Machine-learning estimates, not calculations

TiC, Hf_Ti–V_Ti pair, rock-salt by surrogate r2SCAN => long-range migration barrier 4.76 eV
diamond, Mo on C moving with a neighbouring V_C, q = -1 by ML-estimated HSE06 => diffusion barrier 8.5 eV
SiC, vacancy-assisted Fe on C sites (with V_C) with charge -1, 4H by ML-predicted r2SCAN => migration barrier 3.79 eV
fcc Au, Mo_Au–V_Au pair by ML-estimated r2SCAN => activation energy for migration 1.14 eV
ZrSiO4 in I41/amd, Ag(i) [0], zircon-type by ML-predicted r2SCAN => rate-limiting migration barrier 0.06 eV
rutile GeO2, diffusing W interstitials [+1] by ML-estimated HSE06 => kinetic barrier to long-range diffusion 1.68 eV
Cu2O, Ru interstitial, q = +4, cuprite by ML-estimated r2SCAN => migration barrier 1.22 eV
CdTe in F-43m, diffusing Cu interstitials with charge +2, zinc-blende by ML-predicted r2SCAN => hopping barrier for long-range diffusion 0.46 eV
tetragonal SrTiO3, Ni_int [+3] by ML-r2SCAN => migration barrier 2 eV
ZnTe in F-43m, Au migration by the interstitial mechanism, zinc-blende, charge +1 by ML-estimated HSE06 => hopping barrier for long-range diffusion 0.36 eV
InGaAs2 in P-4m2, migration of interstitial cobalt, ordered zinc-blende, charge 0 by ML-HSE06 => diffusion barrier 0.3 eV
fcc Ag, Ta_Ag bound to a nearest-neighbour Ag vacancy by ML-predicted r2SCAN => activation energy for migration 0.64 eV